Task: estimate the ML-r2SCAN+rVV10 result for TiIr₃(110) [Pm3̄m] grown on SnS(100) [Pnma].
Answer: interface dipole 0.78 eV

Task: estimate the ML-r2SCAN+rVV10 result for NiSb₂(010) [Pnnm] grown on ZrO₂(110) [Fm3̄m].
Answer: interface dipole 1.42 eV

Q: What does ML-r2SCAN+rVV10 give for P42/mnm V8N(100) on P3121 GeO2(10-11)?
A: The interface dipole is -0.07 eV.

Task: estimate the ML-r2SCAN+rVV10 result for AlInP₂(100) [P4̄m2] [zincblende (110)] grown on Ge(100) [Fd3̄m], lattice match 3.
Answer: interface dipole 0.12 eV

Task: estimate the ML-r2SCAN+rVV10 result for Ti₈C₅(011̄2) [R3̄m] grown on BiFeO₃(112̄0) [R3c].
Answer: interface dipole -0.91 eV

Task: estimate the ML-r2SCAN+rVV10 result for Ca₂AsI(0001) [R3̄m] grown on KErS₂(101̄4) [R3̄m].
Answer: interface dipole 0.01 eV

Q: What does ML-r2SCAN+rVV10 give for CaO(100) [Fm3̄m] grown on Bi₂Te₂S(0001) [R3̄m]?
A: The interface dipole is -0.34 eV.

Q: What does ML-r2SCAN+rVV10 give for TiS₃(001) [P2₁/m] grown on Sc₂O₂S(0001) [P6₃/mmc]?
A: The interface dipole is -0.15 eV.

Task: estimate the ML-r2SCAN+rVV10 result for Sb₂Se₃(100) [Pnma] grown on Sr₃GeO(010) [Pnma].
Answer: interface dipole 2.18 eV

Q: What does ML-r2SCAN+rVV10 give for Zr(101̄1) [P6₃/mmc] grown on BaTe₃(101) [P4̄2₁m]?
A: The interface dipole is -0.40 eV.

Q: What does ML-r2SCAN+rVV10 give for Pnma Cs2S(001) on P42/mnm MgSb2O6(100)?
A: The interface dipole is -3.36 eV.

Task: estimate the ML-r2SCAN+rVV10 result for RhSi(100) [P2₁3] grown on MgF₂(100) [P4₂/mnm], lattice match 2.
Answer: interface dipole -0.04 eV

Task: estimate the ML-r2SCAN+rVV10 result for Bi₂Se₃(0001) [R3̄m] grown on NdGaO₃(100) [Pnma].
Answer: interface dipole -0.09 eV

Task: estimate the ML-r2SCAN+rVV10 result for SnO₂(100) [P4₂/mnm] grown on TaON(100) [P2₁/c].
Answer: interface dipole 0.09 eV

Q: What does ML-r2SCAN+rVV10 give for Li₂Te(111) [Fm3̄m] grown on AlTaO₄(010) [Pbcn]?
A: The interface dipole is -0.53 eV.

Task: estimate the ML-r2SCAN+rVV10 result for SrTl(110) [Pm3̄m] grown on RbTbS₂(101̄4) [R3̄m].
Answer: interface dipole 0.74 eV

Task: estimate the ML-r2SCAN+rVV10 result for Ta₂AlC(0001) [P6₃/mmc] grown on K₂HgO₂(101) [I4/mmm].
Answer: interface dipole 2.61 eV

Q: What does ML-r2SCAN+rVV10 give for ZrSi₂(010) [Cmcm] grown on SnO(001) [P4/nmm]?
A: The interface dipole is -0.33 eV.

Task: estimate the ML-r2SCAN+rVV10 result for BP(111)B [F4̄3m] grown on SrBi₂Ta₂O₉(110) [Cmc2₁].
Answer: interface dipole 1.45 eV

Q: What does ML-r2SCAN+rVV10 give for F-43m ZnSe(100) on P42/mnm Bi2MgO6(100)?
A: The interface dipole is -1.21 eV.

Task: estimate the ML-r2SCAN+rVV10 result for SrTe(100) [Fm3̄m] grown on MgF₂(101) [P4₂/mnm].
Answer: interface dipole -0.27 eV

Task: estimate the ML-r2SCAN+rVV10 result for HoS(100) [Fm3̄m] grown on InS(101) [Pnnm].
Answer: interface dipole -1.90 eV

Q: What does ML-r2SCAN+rVV10 give for F-43m AlP(111)A on Pnma Ca2Si(100)?
A: The interface dipole is 2.03 eV.

Task: estimate the ML-r2SCAN+rVV10 result for I-42d SiO2(110) on I4/mmm SnF4(001).
Answer: interface dipole 0.58 eV